Surrogate-model predictions

| Crystal | Space group | Case | Theory | Remark | Result |
|---|---|---|---|---|---|
| 2H-aluminium nitride | - | B–Cl complex (B_Al–Cl_N) | estimated HSE06 | - | binding energy (B_Al⁰ + Cl_N⁰ → (B_Al-Cl_N)⁰, energy released on pairing) 1.57 eV |
| beta-gallium sesquioxide | - | C–Mo complex (C_O–Mo_Ga) | ML-estimated HSE06 | - | binding energy (C_O⁰ + Mo_Ga⁺¹ → (C_O-Mo_Ga)⁺¹, energy released on pairing) 0.66 eV |
| rhombohedral perovskite lanthanum aluminium oxide | - | C–Mg complex (C_Al–Mg_La) | surrogate HSE06 | - | binding energy (C_Al⁻¹ + Mg_La⁻¹ → (C_Al-Mg_La)⁻², energy released on pairing) 0.25 eV |
| ceria (CeO2) | Fm-3m | As on O's site next to interstitial N | estimated HSE06 | - | binding energy (As_O⁺³ + Nᵢ⁺¹ → (As_O-Nᵢ)⁺⁴, energy released on pairing) 1.11 eV |
| zinc-blende Si₀.₅Ge₀.₅ | - | F–N complex (F_Si–N_Ge), chemically ordered alloy | ML-HSE06 | - | binding energy (neutral defects, energy released on pairing) 2.33 eV |
| zinc-blende aluminium arsenide | F4̄3m, #216 | Ge–P complex (Ge_Al–P_As) | estimated HSE06 | - | binding energy (Ge_Al⁺¹ + P_As⁰ → (Ge_Al-P_As)⁺¹, energy released on pairing) 0.04 eV |
| α-quartz silicon(IV) oxide | - | Re–vacancy complex (Re_Si–V_Si) | ML-HSE06 | shallow levels aren't counted | (0/-1) acceptor level below the conduction band 4.04 eV |
| ordered Hf₀.₅Zr₀.₅O₂ | Pc, #7 | Fe–Ga complex (Fe_Zr–Ga_Hf), chemically ordered alloy | surrogate HSE06 | - | binding energy (E_F at midgap, energy released on pairing) -0.03 eV |
| yttrium aluminium garnet (Y₃Al₅O₁₂) | Ia3̄d, #230 | Hfᵢ migration, garnet, charge state 0 | ML-estimated r2SCAN | - | migration barrier 1.25 eV |
| monoclinic hafnium(IV) oxide | P2₁/c, #14 | Li–N complex (Liᵢ–Nᵢ) | ML-HSE06 | shallow levels aren't counted | (+4/+3) transition level above the valence band 0.96 eV |
| Ir | Fm-3m | F migration by the interstitial mechanism, fcc | ML-r2SCAN | - | migration barrier 1.13 eV |
| bixbyite In2O3 | Ia-3 | Mg on In's site next to P on In's site | surrogate HSE06 | - | binding energy (Mg_In⁻¹ + P_In⁺² → (Mg_In-P_In)⁺¹, energy released on pairing) 1 eV |
| rutile titanium(IV) oxide | P4₂/mnm, #136 | N–Re complex (N_O–Re_Ti) | ML-HSE06 | shallow levels aren't counted | (+8/+2) transition level above the valence band 1.3 eV |
| 4H-carborundum | - | Si vacancy next to the vanadium interstitial | ML-estimated HSE06 | - | binding energy (V_Si⁻¹ + vanadiumᵢ⁺² → (V_Si-vanadiumᵢ)⁺¹, energy released on pairing) 4.75 eV |
| sphalerite zinc monoselenide | - | Ti–Mn complex (Ti_Zn–Mnᵢ) | surrogate HSE06 | - | binding energy (E_F at midgap, energy released on pairing) 0.22 eV |
| theta-aluminum(III) oxide | - | S–Cl complex (S_O–Clᵢ) | ML-estimated HSE06 | - | binding energy (E_F at the CBM, energy released on pairing) 0.47 eV |